Properties predicted by machine learning for known or invented materials.

[ML-hybrid DFT (HSE06)] Ca3NbO5 (space group P21212): predicted band gap = 1.6 eV
[ML-hybrid DFT (HSE06)] monoclinic Ge2Pt2Sn (space group C2/m, monoclinic): predicted band gap = 0.0 eV